Within ML-PBEsol+U, BaY2Cr9CoO19 [#14] is found to have an ε∞ of 6.16.
Cu2HgSiS4 [P1] was studied in ML-hybrid DFT (HSE06), where its ε∞ equals 6.82.
MgNb8O14 [#55] was studied in ML-HSE06, on the structure from r2SCANh, where its high-frequency dielectric constant (HSE06) equals 8.7.
Bi4TeSO10 [#2] was studied in ML-DFT (r2SCAN), where its ε∞ equals 5.09.
NbVO4 [#12] was studied in ML-HSE06, on the structure from r2SCAN+U, where its ε∞ equals 4.53.
Within ML-DFT (r2SCAN), AuSeO3 [#2] is found to have an ion-clamped dielectric constant (r²SCAN) of 4.93.
Sr2LaGaTe5 [#36] was studied in ML-DFT (r2SCAN), where its ion-clamped dielectric constant (r²SCAN) equals 7.89.
TiTeF8 [#121] was studied in ML-DFT (r2SCAN), where its ion-clamped dielectric constant (r²SCAN) equals 2.69.
SrCu3O4 [#223] was studied in ML-hybrid DFT (HSE06), where its ε∞ equals 5.66.
K2Pt3TiI6Cl6 [#14] was studied in ML-DFT (r2SCAN), where its ion-clamped dielectric constant (r²SCAN) equals 4.51.
Within ML-r2SCAN+U and HSE06, CrZrTaO6 [#102] is found to have an ε∞ of 4.78.
Na2SrV4O12 [#125] was studied in ML-DFT (r2SCAN), where its ε∞ equals 3.25.
Within ML-r2SCAN and r2SCAN+rVV10, BaSrAuBi [#216] is found to have an ε∞ of 20.7.
Within ML-DFT (r2SCAN), BaZr2O5 [#5] is found to have an ion-clamped dielectric constant (r²SCAN) of 4.25.
Within ML-DFT (r2SCAN), Pb(OH)Cl [Pnma] is found to have an ε∞ of 4.27.
hexagonal Nd(OH)3 was studied in ML-hybrid DFT (HSE06), where its ε∞ equals 3.02.
Tl2HgCl8 [#12] was studied in ML-hybrid DFT (HSE06), where its ε∞ equals 3.54.
KLuSiO4 [#62] was studied in ML-hybrid DFT (HSE06), where its ε∞ equals 2.85.
Mn2W3O8 [#186] was studied in ML-DFT (r2SCAN), where its ε∞ equals 6.09.
Within ML-hybrid DFT (HSE06), AmIF [P-421m] is found to have an ε∞ of 4.18.
SrErAgS3 [#12] was studied in ML-r2SCANh, where its ε∞ equals 5.67.
chalcopyrite ZnSiN2 was studied in ML-hybrid DFT (HSE06), where its ε∞ equals 4.65.
AgBiSeS [P63mc] was studied in ML-DFT (r2SCAN), where its ion-clamped dielectric constant (r²SCAN) equals 13.0.
Within ML-DFT (r2SCAN), Ca3PbS4 [R-3m] is found to have an ion-clamped dielectric constant (r²SCAN) of 5.81.